Estimated by a model fitted to DFT

Calculations on the Li-Ni pair (Li_i–Ni_i) in beta-gallia (C2/m) with ML-predicted hybrid DFT (HSE06) yield a binding energy (positive if they attract) (Fermi level at the conduction band's bottom) of 0.19 eV.
With surrogate hybrid DFT (HSE06), we obtain for the O-Sn pair (O_N–Sn_B) in c-boron nitride (remark: shallow levels aren't counted) a transition level above valence band (0/-2) of 5.45 eV.
Calculations on the O-Co pair (O_Ge–Co_i) in alpha-germanium with ML-hybrid DFT (HSE06) yield a binding energy (positive if they attract) (Fermi level at the valence band's top) of 0.4 eV.
With surrogate hybrid DFT (HSE06), we obtain for the Ba-Re pair (Ba_Zr–Re_Zr) in baddeleyite (zirconium oxide) a binding energy (positive if they attract) (Ba_Zr(0) + Re_Zr(+3) → Ba_Zr–Re_Zr(+3)) of 0.14 eV.
With ML-DFT (r2SCAN), we obtain for migration of the W interstitial in diamond-cubic elemental silicon (Fd-3m) (2+ charge state) a migration barrier of 1.44 eV.
With estimated hybrid DFT (HSE06), we obtain for the C-Mn pair (C_Al–Mn_i) in alpha-aluminium oxide a binding energy (positive if they attract) (C_Al(+1) + Mn_i(+4) → C_Al–Mn_i(+5)) of 0.42 eV.
Calculations on the Mg-vacancy pair (Mg_Si–V_Si) in quartz (silicon dioxide) (P3221) with ML-predicted hybrid DFT (HSE06) (remark: shallow levels aren't counted) yield a transition level above valence band (-2/-4) of 5.88 eV.